Surrogate-model predictions for known or invented materials:

Formula  Space group  Case  Functional  Remark  Result
monoclinic KNaLiTlF6  No. 4  migration of the sodium vacancy, ion charge: 2, path: the easiest  ML-HSE06 on a learned potential's paths  -  migration energy 0.66 eV
tetragonal La3Sc3Sn8S4  No. 115  -  ML-r²SCAN  -  formation energy per atom -1.19 eV/atom
In4GaAs5  I-4m2  -  ML-HSE  -  estimated electronic band gap 0.47 eV
La2PtCu6Ta  R-3m  -  ML-r²SCAN  -  plasma energy ħω_p 2.83 eV
monoclinic LiNpO2(SeO3)  No. 14  -  ML-r²SCAN  -  electron effective mass 21.4 m_0
tetragonal Y2Sc2Rh  No. 112  -  ML-r²SCAN  -  G-modulus 20.3 GPa
trigonal Cu8Si  No. 162  -  ML-r²SCAN  -  G-modulus 53 GPa
Ga3La on top of a-Al2O3  -  -  ML-r²SCAN  a learned potential made the glass  unrelaxed W_sep 1.59 J m⁻²
triclinic Pr2Mn3Bi4S12  No. 2  -  ML-r²SCAN  -  effective mass of a hole (m*_h) 3.12 m_0
amorphous V0.6Lu0.4O2.1 on 4H-SiC  -  -  ML-r2SCAN with hybrid band edges  a learned potential made the glass; this method failed a lab check  CBO (V0.6Lu0.4O2.1 − 4H-SiC) -0.24 eV
Rh2InPb  Fm-3m  (110) surface  ML-RPBE  -  energy of adsorption of CO (GGA-RPBE) -1.51 eV
triclinic Ra2ThCo2Si2O10  No. 1  -  ML-HSE  -  ε(0) 13.0
NiSb(0001)/Cu2O(110) Schottky contact  -  -  ML-r2SCAN+rVV10 with HSE06 band edges  this method failed a lab check  electron barrier height 0.84 eV
orthorhombic Ni4GaC2  No. 63  (130)-oriented surface  ML-r²SCAN  -  work function φ 4.86 eV
junction between β-AlGaO3 and β-(AlxIn1−x)2O3 (x = 0.75), coherently strained to (001)-oriented β-Al0.75Ga1.25O3  -  -  an ML model of a dielectric-dependent hybrid + spin-orbit coupling  this method failed a lab check  VBO (β-AlGaO3 − β-Al1.5In0.5O3) 0.05 eV
MgAu(100)/AgTcO4(001) Schottky contact  -  -  ML-r2SCAN+rVV10 with HSE06 band edges  this method failed a lab check  electron barrier height 0.14 eV